Values estimated by a neural network (not simulated directly):

Within ML-r2SCAN, the Au–Ga exchange defect in Ga2AuS4 (space group Fd-3m, #227) (charge: 0) is found to have an energy to exchange two nearby atoms of 0.45 eV.
melt-quenched amorphous Sr0.25As0.17Se0.58 was studied in ML-r2SCAN (remark: a learned potential made the glass), where its static dielectric constant equals 13.9.
The (111) surface of CrAsS3 (space group P-1) was studied in ML-r2SCAN, where its surface energy equals 0.24 J/m2.
MoLiO2 (space group Fd-3m, #227) was studied in ML-r2SCAN, where its electronic permittivity equals 5.73.
a crystalline Mo3Ni/amorphous SiO2 gate stack was studied in ML-r2SCAN (remark: a learned potential made the glass), where its unrelaxed work of separation equals 1.56 J/m².
Within an ML model of a dielectric-dependent hybrid with spin–orbit coupling, PbZr0.5Ti0.5O3/Ba0.5Pb0.5ZrO3 on PbSnO3(001) (remark: this method failed a lab check) is found to have a hole barrier from the first layer into the second of 0.29 eV.
Within ML-r²SCAN+rVV10, the (001) surface of BiSb3S6 (space group P21/m) (from the bulk band edges) is found to have an ionization energy of 5.84 eV.
Within ML-r2SCAN, InSbTe3 (space group R-3m, #166) is found to have an estimated band gap of 0.00 eV.
A (2 0 1) slab of Al2HfSc (space group Cmmm, #65) was studied in ML-RPBE, where its adsorption energy of H by RPBE equals -0.81 eV.
A neutral Sc vacancy in GaScP2 (space group P-4m2) (Sc-rich) was studied in ML-r2SCAN, where its formation energy equals 5.35 eV.
Within ML-r²SCAN+rVV10, Ag7Te3Se (space group Cm, #8) is found to have a formation energy of -0.03 eV/atom.
Within ML-r2SCAN, (La,P)O_x-inserted amorphous SiO2/HfO2 (inserted cations: 50% La, 50% P) (remark: a learned potential made the glass; this method failed a lab check; the HfO2 is largely crystalline) is found to have a threshold shift of -0.490 V.
A (2 0 1) slab of ReZr2B2 (space group P4/mbm, #127) was studied in ML-r2SCAN, where its work function equals 4.10 eV.
SnPbS2 (space group Pmn21, #31) was studied in ML-r²SCAN+rVV10, where its shear modulus equals 21.1 GPa.
Within ML-r²SCAN+rVV10, melt-quenched amorphous Ag0.14Te0.15Se0.71 (remark: a learned potential made the glass) is found to have a formation energy of 0.08 eV/atom.
The (116) surface of KBaAg2Te4 (space group I4mm) was studied in ML-r²SCAN+rVV10, where its surface energy equals 0.48 J/m2.
monolayer PtSe2 on Sn(100) was studied in ML-r²SCAN+rVV10 with HSE06 band edges (remark: this method failed a lab check), where its electron barrier equals 0.71 eV.
Within ML-r2SCAN, the Al–Pd exchange defect in Al10PdSr3O20 (space group C2/m, #12) (charge: 0) is found to have an energy to exchange two nearby atoms of 0.70 eV.
Within ML-r²SCAN+rVV10, a film of Pd (111) on B-terminated ScB2 (11−21) (aluminium diboride structure) (remark: this method failed a lab check) is found to have a work of separation of 4.43 J/m².
Within ML-r²SCAN+rVV10, InBi3S6 (space group P21/m, #11) is found to have a shear modulus of 16.8 GPa.
A (1 0 0) slab of Sn4Zn4La3 (space group Immm, #71) was studied in ML-r2SCAN, where its work function equals 3.79 eV.
SrSn(PO4)2 (space group C2/c) was studied in ML-HSE06, where its estimated band gap equals 5.88 eV.
An arsenic antisite on the selenium site (As_Se) in As2Se15 (space group C2/c, #15) was studied in an ML model of the study of a defect (r²SCAN+rVV10, against HSE06's band edges) (remark: further charges may be stable), where its defect's formation energy in mid-gap, under the growth that favours it equals 0.84 eV.
the GaAs0.3125Sb0.6875/AlAs0.125Sb0.875 heterojunction, strained to GaSb (001) was studied in ML-HSE06 with spin–orbit coupling (remark: this method failed a lab check), where its hole barrier from the first layer into the second equals 0.46 eV.
Within ML-r²SCAN+rVV10, a-Sc0.61Al0.18B0.21 (mass density 2.314 g cm⁻³) (remark: a learned potential made the glass) is found to have a formation energy of -0.14 eV/atom.
Within ML-r²SCAN+rVV10 with HSE06 band edges, a fluorine antisite on the oxygen site (F_O) in SeOF2 (space group Cm, #8) (in the growth limit that most favours this defect) (remark: further charges may be stable) is found to have a formation energy with Fermi level in mid gap of 0.78 eV.
IrAl3Sc2Sr3Ba3O15 (space group P-6m2, #187) was studied in ML-r2SCAN, where its estimated band gap equals 2.13 eV.
the Hg0.5625Cd0.4375Te/Cd0.5625Mg0.4375Te heterojunction, strained to CdTe (001) was studied in ML-HSE06 with spin–orbit coupling (remark: this method failed a lab check), where its electron barrier from the first layer into the second equals 1.09 eV.
The (01-12) surface of AuFe4Mo3 (space group R-3m) was studied in ML-PBEsol, where its surface energy equals 2.82 J/m2.
CaAg (010) [Cmcm]/Pd20Te7 (11-20) [R-3] was studied in ML-r²SCAN+rVV10 (remark: this method failed a lab check), where its work of separation equals 2.29 J/m².
In0.8125Al0.125Ga0.0625As/In0.125Al0.625Ga0.25Sb on GaSb(001) was studied in ML-HSE06 with spin–orbit coupling (remark: this method failed a lab check), where its electron barrier from the first layer into the second equals 1.24 eV.
Within ML-r2SCAN, C10H19NO (space group P21, #4) is found to have an electronic permittivity by r2SCAN of 2.37.